Properties predicted by machine learning.

formula, method, interface dipole [eV]
"Ag₂MoO₄(110)/Si(110) interface, coincidence cell 2", ML-r²SCAN+rVV10, -0.1
Ba₂ZnN₂(101)/AgCoO₂(0001) interface, ML-r²SCAN+rVV10, -2.7
Pnma SrZnO2(100) on P-3m1 SrMg2Sb2(10-11), ML-r²SCAN+rVV10, -0.9
β-W(111)/Ag₂SiS₃(001) interface, ML-r²SCAN+rVV10, -0.3
Fm-3m SnTe(110) on Pm-3m K3AuO(110), ML-r²SCAN+rVV10, 2.5
MgF₂(100)/SrCaSi(100) interface, ML-r²SCAN+rVV10, 1.0
CsBr(100)/Ta₃N₅(001) interface, ML-r²SCAN+rVV10, -0.5
Im-3m V(100) on P-3m1 HfS2(0001), ML-r²SCAN+rVV10, -1.4
Ti₂AlC(0001)/BaAl₂O₄(101̄0) interface, ML-r²SCAN+rVV10, 1.9
Fddd Sc2Te3(001) on F-43m CdSe(100), ML-r²SCAN+rVV10, -0.3
Pm-3m HfIr3(110) on I41/amd ScVO4(101), ML-r²SCAN+rVV10, 0.7
AlNbO₄(201̄)/CuSbS₂(001) interface, ML-r²SCAN+rVV10, 0.1